Estimated by a model fitted to DFT

TiAl(001)/RbHoS2(0001) interface by ML-r²SCAN+rVV10 (remark: this method failed a lab check: work of separation) → work of separation W_sep 0.4 J/m2
VTc(100)/Sc3InN(110) interface by ML-r²SCAN+rVV10 → work of separation W_sep 2.9 J/m2
Rh(100)/Pt2Si(101) interface by ML-r²SCAN+rVV10 → work of separation W_sep 3.6 J/m2
NiAs(10-11)/LaN(100) interface by ML-r²SCAN+rVV10 (remark: this method failed a lab check: work of separation) → work of separation W_sep 2.4 J/m2
BaWO4(101)/MgAl2C2(0001) interface by ML-r²SCAN+rVV10 → work of separation W_sep 0.7 J/m2
P6422 TaSi2(0001) on R-3m Ba2NF(0001) by ML-r²SCAN+rVV10 (remark: this method failed a lab check: work of separation) → work of separation W_sep 1.5 J/m2
Co(0001) deposited on LaInO3(001) by ML-r²SCAN+rVV10 (remark: this method failed a lab check: a work of adhesion's change between two substrates) → work of separation W_sep 1.8 J/m2
Fe(110) deposited on WO2(100) by ML-r²SCAN+rVV10 (remark: this method has passed no lab check, and failed one on pairs that react) → work of separation W_sep 2.6 J/m2
Pm-3n W(111) on R-3m Bi2Te2S(0001) by ML-r²SCAN+rVV10 (remark: this method failed a lab check: work of separation) → work of separation W_sep 2.5 J/m2
RhTe(10-10)/AlP(110) interface by ML-r²SCAN+rVV10 (remark: this method failed a lab check: work of separation) → work of separation W_sep 1.4 J/m2
Zr(10-11)/Sr3P4(110) interface by ML-r²SCAN+rVV10 (remark: this method failed a lab check: work of separation) → work of separation W_sep 2.4 J/m2
MgTiO3(0001)/ZnV2O6(201) interface by ML-r²SCAN+rVV10 → work of separation W_sep 1.1 J/m2
Cmcm YGe(001) on Pm-3m VRh3(100) by ML-r²SCAN+rVV10 → work of separation W_sep 3.3 J/m2
HfN(100)/cubic ZrO2(111) interface by ML-r²SCAN+rVV10 (remark: this method failed a lab check: work of separation) → work of separation W_sep 2 J/m2
Al(001) on Ta-ended Ta2N(10−11) (ε-Fe2N structure) by ML-r²SCAN+rVV10 (remark: this method has passed no lab check, and failed one on pairs that react) → work of separation W_sep 3.9 J/m2
Pd(111)/Nb3Sn(111) interface by ML-r²SCAN+rVV10 → work of separation W_sep 4.5 J/m2
NbIr(100)/VN(100) interface by ML-r²SCAN+rVV10 → work of separation W_sep 3.9 J/m2
NbP(103)/SnSe(100) [Pnma] interface by ML-r²SCAN+rVV10 (remark: this method failed a lab check: work of separation) → work of separation W_sep 0.7 J/m2
Mo3Si(110)/NiAl(110) interface by ML-r²SCAN+rVV10 → work of separation W_sep 4.3 J/m2
WSi2(001)/SrNb4O6(001) interface by ML-r²SCAN+rVV10 → work of separation W_sep 1.3 J/m2
P63/mmc Tc(10-10) on F-43m CdSe(110) by ML-r²SCAN+rVV10 (remark: this method failed a lab check: work of separation) → work of separation W_sep 1.9 J/m2
TaC(100)/HfSe2(0001) interface by ML-r²SCAN+rVV10 (remark: this method failed a lab check: work of separation) → work of separation W_sep 0.9 J/m2
P6/mmm LaZn5(10-10) on Cmcm Zr3AlN(001) by ML-r²SCAN+rVV10 → work of separation W_sep 2.7 J/m2
SnF3(111)/HfGeTe4(010) interface by ML-r²SCAN+rVV10 → work of separation W_sep 0.2 J/m2
NdMg2(111)/Ti3InN(111) interface by ML-r²SCAN+rVV10 → work of separation W_sep 2.7 J/m2
Bi2Se3(0001)/CaZn2As2(0001) interface by ML-r²SCAN+rVV10 → work of separation W_sep 0.5 J/m2
Nb3B2(100)/TaO2(110) interface by ML-r²SCAN+rVV10 → work of separation W_sep 2.7 J/m2
P3121 IrGe4(10-11) on F-43m AgI(100) by ML-r²SCAN+rVV10 (remark: this method failed a lab check: work of separation) → work of separation W_sep 0.6 J/m2
Pb(111) deposited on baddeleyite-structured HfO2(001) by ML-r²SCAN+rVV10 (remark: this method failed a lab check: a work of adhesion's change between two substrates) → work of separation W_sep 0.5 J/m2
P4132 Mo3Al2C(100) on P21/m Nb2Se3(10-1) by ML-r²SCAN+rVV10 → work of separation W_sep 1.7 J/m2
Imma Zn2SnO4(010) [spinel (110)] on R-3m CsICl2(10-11) by ML-r²SCAN+rVV10 → work of separation W_sep 1 J/m2
Ti3AlC2(0001)/MgGeP2(110) interface by ML-r²SCAN+rVV10 (remark: this method failed a lab check: work of separation) → work of separation W_sep 3.2 J/m2